formula, symmetry, system, theory, diffusion energy barrier [eV]
trigonal HfS2, "P-3m1, No. 164", "S vacancy (V_S) diffusion, ion charge: -2, path: the easiest", ML-r²SCAN+rVV10 on a learned potential's paths, 1.7
triclinic RuNiTi4TaSr3O17, "P-1, No. 2", "O vacancy (V_O) diffusion, ion charge: -2, path: the easiest", ML-r²SCAN on a learned potential's paths, 0.9
rhombohedral TiCuO3, "R-3, No. 148", "Cu diffusing interstitially, ion charge: 2, path: the easiest", ML-r²SCAN on a learned potential's paths, 0.8
MgInO2, P3, "O migration by the interstitial mechanism, path: the easiest", ML-r²SCAN on a learned potential's paths, 1.0
monoclinic Ga2BaO4, "P2_1, No. 4", "Ba diffusing interstitially, ion charge: 2, path: the easiest", ML-HSE06 on a learned potential's paths, 0.7
monoclinic SrMn2O9Bi2, "C2, No. 5", "Sr vacancy (V_Sr) diffusion, ion charge: 2, path: the easiest", ML-HSE06 on a learned potential's paths, 2.8
CaTi4O9, P4/n, "Ca migration by the vacancy mechanism, charge: 2, path: the easiest", ML-r²SCAN+U on a learned potential's paths, 3.6
triclinic Rb2BiCl5O20, "P-1, No. 2", "O vacancy (V_O) diffusion, ion charge: -2, path: the easiest", ML-HSE06 on a learned potential's paths, 0.7
hexagonal Hf, "P6_3/mmc, No. 194", "Hf vacancy (V_Hf) diffusion, path: the easiest", ML-r²SCAN on a learned potential's paths, 0.8
monoclinic UMg2Rb3S6, "C2/m, No. 12", "U diffusing interstitially, ion charge: 2, path: the easiest", ML-HSE06 on a learned potential's paths, 1.5
triclinic BAsO3, "P-1, No. 2", "As vacancy (V_As) diffusion, ion charge: 3, path: the easiest", ML-r²SCAN on a learned potential's paths, 1.2
KLaS2, P63/mmc, "K migration by the interstitial mechanism, charge: 1, path: the easiest", ML-r²SCAN+rVV10 on a learned potential's paths, 0.4
tetragonal Mn3Pt4B2, "P4/mmm, No. 123", "B vacancy (V_B) diffusion, path: the easiest", ML-r²SCAN on a learned potential's paths, 1.6
monoclinic C4H7LiO2, "P2_1/c, No. 14", "Li vacancy (V_Li) diffusion, ion charge: 2, path: the easiest", ML-r²SCAN+rVV10 on a learned potential's paths, 0.8
tetragonal BAlP2, "P-4m2, No. 115", "Al diffusing interstitially, ion charge: 3, path: the easiest", ML-r²SCAN on a learned potential's paths, 1.0
monoclinic VYCa2O6, "P2_1/c, No. 14", "O vacancy (Vac_O) diffusion, ion charge: -2, path: the easiest", ML-HSE06 on a learned potential's paths, 0.6
cubic In2Mo3C, "P4_132, No. 213", "In vacancy (V_In) diffusion, path: the easiest", ML-r²SCAN on a learned potential's paths, 0.6
Gd5In3O, P63/mcm, "O migration by the vacancy mechanism, path: the easiest", ML-r²SCAN on a learned potential's paths, 2.1
hexagonal Ca3CoC3N3, "P6_3/m, No. 176", "Ca vacancy (V_Ca) diffusion, ion charge: 2, path: the easiest", ML-r²SCAN on a learned potential's paths, 1.2
Ca2Cu3O5, Cmmm, "Ca migration by the vacancy mechanism, charge: 2, path: the easiest", ML-HSE06 on a learned potential's paths, 1.8
cubic ordered Cd0.25Mg0.75Se, "P-43m, No. 215", "Se diffusing interstitially, path: the easiest", ML-r²SCAN on a learned potential's paths, 0.5
triclinic W2La2Se9, "P-1, No. 2", "La vacancy (V_La) diffusion, ion charge: 3, path: the easiest", ML-HSE06 on a learned potential's paths, 1.4
orthorhombic SnTe, "Pnma, No. 62", "Te vacancy (V_Te) diffusion, ion charge: -2, path: the easiest", ML-HSE06 on a learned potential's paths, 0.5
rhombohedral Pb2Cu3Te2, "R-3m, No. 166", "Te diffusing interstitially, path: the easiest", ML-r²SCAN on a learned potential's paths, 0.3
hexagonal CuY3GeS7, "P6_3, No. 173", "Ge vacancy (V_Ge) diffusion, ion charge: 2, path: the easiest", ML-HSE06 on a learned potential's paths, 1.4
rhombohedral FeGaO3, "R32, No. 155", "O vacancy (V_O) diffusion, ion charge: -2, path: the easiest", ML-r²SCAN on a learned potential's paths, 1.1
cubic IrZn3, "Pm-3m, No. 221", "Zn diffusing interstitially, path: the easiest", ML-r²SCAN on a learned potential's paths, 0.2
rhombohedral Al4CdAs4Se, "R3m, No. 160", "Cd vacancy (V_Cd) diffusion, ion charge: 2, path: the easiest", ML-HSE06 on a learned potential's paths, 0.8
BiGaTe3, P-1, "Bi migration by the vacancy mechanism, charge: 3, path: the easiest", ML-HSE06 on a learned potential's paths, 1.1
tetragonal In4Hg2Pd5, "I4/mmm, No. 139", "In vacancy (V_In) diffusion, path: the easiest", ML-r²SCAN on a learned potential's paths, 0.7
tetragonal V6Cu3Ge2Te2Os10Rh, "P-42m, No. 111", "vanadium diffusing interstitially, path: the easiest", ML-r²SCAN on a learned potential's paths, 1.2
tetragonal BiAl5P4, "I-4, No. 82", "Al diffusing interstitially, ion charge: 3, path: the easiest", ML-r²SCAN on a learned potential's paths, 1.0